# Approximate values from a learned model for materials that may not exist

Calculations on the point defect V_Mg in Mg2ScS4 (magnesium scandium sulfide) (Pnma) (in the growth limit that most favours this defect) with ML-r2SCAN with HSE06 band edges (remark: further charges may be stable) yield a formation energy with Fermi level in mid gap of 1.26 eV.
With ML-r2SCAN with HSE06 band edges, we obtain for the point defect Si_Ga in Bi3Ga5O12 (bismuth gallium oxide) (Ia-3d) (in the growth limit that most favours this defect) (remark: further charges may be stable) a formation energy with Fermi level in mid gap of 0.81 eV.
With ML-r2SCAN with HSE06 band edges, we obtain for the point defect Na_Cd in cadmium metavanadate (C2/m) (in the growth limit that most favours this defect) (remark: further charges may be stable) a formation energy with Fermi level in mid gap of 0.64 eV.
Calculations on the point defect Cl_O in lanthanum oxyfluoride (P4/nmm) with an ML model of the study of a defect (r2SCAN, against HSE06's band edges) (remark: further charges may be stable) yield a defect's formation energy in mid-gap, under the growth that favours it of 0.71 eV.
Calculations on Al on Si's site in SiO2 (P21/c) (in the growth that favours it most) with ML-r2SCAN with HSE06 band edges (remark: further charges may be stable) yield a formation energy with Fermi level in mid gap of 0.42 eV.
With an ML model of the study of a defect (r2SCAN, against HSE06's band edges), we obtain for the point defect P_i in barium pentatitanate (P21/c) (remark: further charges may be stable) a defect's formation energy in mid-gap, under the growth that favours it of -2.72 eV.
With ML-r2SCAN with HSE06 band edges, we obtain for the point defect P_Ga in ordered Ga0.875In0.125P (F-43m) (in the growth limit that most favours this defect) (remark: further charges may be stable) a formation energy with Fermi level in mid gap of 1.85 eV.
With an ML model of the study of a defect (r2SCAN, against HSE06's band edges), we obtain for the point defect N_i in yttrium fluoride (Pnma) (remark: further charges may be stable) a defect's formation energy in mid-gap, under the growth that favours it of 6.49 eV.
With ML-r2SCAN with HSE06 band edges, we obtain for interstitial H in CaGa2As2 (R-3m) (in the growth that favours it most) (remark: further charges may be stable) a formation energy with Fermi level in mid gap of 1.23 eV.
Calculations on the point defect Al_Si in tricadmium silicate (P4/nmm) (in the growth limit that most favours this defect) with ML-r2SCAN with HSE06 band edges (remark: further charges may be stable) yield a formation energy with Fermi level in mid gap of 1.36 eV.
Calculations on the point defect V_P in iridium triphosphide (P-1) (in the growth limit that most favours this defect) with ML-r2SCAN with HSE06 band edges (remark: further charges may be stable) yield a formation energy with Fermi level in mid gap of 3.11 eV.
Calculations on the point defect In_Cd in cadmium telluride (F-43m) (in the growth limit that most favours this defect) with ML-r2SCAN+rVV10 with HSE06 band edges (remark: further charges may be stable) yield a formation energy with Fermi level in mid gap of -0.05 eV.
With ML-r2SCAN with HSE06 band edges, we obtain for the point defect O_i in strontium indate (Fd-3m) (in the growth limit that most favours this defect) (remark: further charges may be stable) a formation energy with Fermi level in mid gap of 2.07 eV.
Calculations on the point defect Sr_Cs in Cs3AlAs2 (cesium aluminum arsenide) (P-1) (in the growth limit that most favours this defect) with ML-r2SCAN+rVV10 with HSE06 band edges (remark: further charges may be stable) yield a formation energy with Fermi level in mid gap of 0.35 eV.
With ML-r2SCAN+rVV10 with HSE06 band edges, we obtain for the point defect Cu_Ta in LiCuTa2S4 (lithium copper tantalum sulfide) (P21/m) (in the growth limit that most favours this defect) (remark: further charges may be stable) a formation energy with Fermi level in mid gap of 1.89 eV.
Calculations on the point defect H_i in K2Ga2Se3 (potassium gallium selenide) (Pna21) (in the growth limit that most favours this defect) with ML-r2SCAN with HSE06 band edges (remark: further charges may be stable) yield a formation energy with Fermi level in mid gap of 1.52 eV.
Calculations on the point defect As_S in tungsten disulfide (P63/mmc) with an ML model of the study of a defect (r2SCAN+rVV10, against HSE06's band edges) (remark: further charges may be stable) yield a defect's formation energy in mid-gap, under the growth that favours it of 0.29 eV.
With an ML model of the study of a defect (r2SCAN, against HSE06's band edges), we obtain for interstitial C in In2O3 (Ia-3) (remark: further charges may be stable) a defect's formation energy in mid-gap, under the growth that favours it of 0.11 eV.
With ML-r2SCAN+rVV10 with HSE06 band edges, we obtain for the point defect V_Na in Cs2NaAsCl6 (Fm-3m) (in the growth limit that most favours this defect) (remark: further charges may be stable) a formation energy with Fermi level in mid gap of -0.03 eV.
With ML-r2SCAN with HSE06 band edges, we obtain for the point defect Ca_Sm in CsSm(CO3)2 (C2/c) (in the growth limit that most favours this defect) (remark: further charges may be stable) a formation energy with Fermi level in mid gap of -0.25 eV.
Calculations on S vacancy in ZnBeS2 (Pmn21) (in the growth that favours it most) with ML-r2SCAN+rVV10 with HSE06 band edges (remark: further charges may be stable) yield a formation energy with Fermi level in mid gap of 1.95 eV.
Calculations on the point defect Ge_P in AgPS3 (P42/mnm) with an ML model of the study of a defect (r2SCAN+rVV10, against HSE06's band edges) (remark: further charges may be stable) yield a defect's formation energy in mid-gap, under the growth that favours it of 0.34 eV.
With ML-r2SCAN+rVV10 with HSE06 band edges, we obtain for the point defect As_Te in HgSb2Te4 (R3m) (in the growth limit that most favours this defect) (remark: further charges may be stable) a formation energy with Fermi level in mid gap of 0.32 eV.
Calculations on the point defect P_S in LiZn8Be6AlS16 (P1) with an ML model of the study of a defect (r2SCAN+rVV10, against HSE06's band edges) (remark: further charges may be stable) yield a defect's formation energy in mid-gap, under the growth that favours it of 0.60 eV.
With ML-r2SCAN+rVV10 with HSE06 band edges, we obtain for the point defect Te_Hg in ordered Hg0.5Cd0.5Te (Pmn21) (in the growth limit that most favours this defect) (remark: further charges may be stable) a formation energy with Fermi level in mid gap of 1.22 eV.
With ML-r2SCAN with HSE06 band edges, we obtain for Li on Zn's site in Sr9Cu2Zn4O14 (C2/m) (in the growth that favours it most) (remark: further charges may be stable) a formation energy with Fermi level in mid gap of 0.28 eV.
Calculations on the point defect Sb_Te in GeAs4Te7 (P-3m1) with an ML model of the study of a defect (r2SCAN+rVV10, against HSE06's band edges) (remark: further charges may be stable) yield a defect's formation energy in mid-gap, under the growth that favours it of 0.19 eV.
With ML-r2SCAN with HSE06 band edges, we obtain for the point defect Ta_W in Rb4CeW4O16 (rubidium cerium tungsten oxide) (C2/c) (in the growth limit that most favours this defect) (remark: further charges may be stable) a formation energy with Fermi level in mid gap of 1.06 eV.
Calculations on interstitial N in Hf7SiO16 (P1) with an ML model of the study of a defect (r2SCAN, against HSE06's band edges) (remark: further charges may be stable) yield a defect's formation energy in mid-gap, under the growth that favours it of 4.41 eV.
Calculations on the point defect Br_i in CdInPS (R3m) (in the growth limit that most favours this defect) with ML-r2SCAN+rVV10 with HSE06 band edges (remark: further charges may be stable) yield a formation energy with Fermi level in mid gap of 2.79 eV.
With an ML model of the study of a defect (r2SCAN, against HSE06's band edges), we obtain for the point defect Be_B in potassium metaborate (Cc) (remark: further charges may be stable) a defect's formation energy in mid-gap, under the growth that favours it of 0.45 eV.
Calculations on the point defect Sc_Al in ordered In0.25Al0.75Sb (P-43m) with an ML model of the study of a defect (r2SCAN+rVV10, against HSE06's band edges) (remark: further charges may be stable) yield a defect's formation energy in mid-gap, under the growth that favours it of 1.32 eV.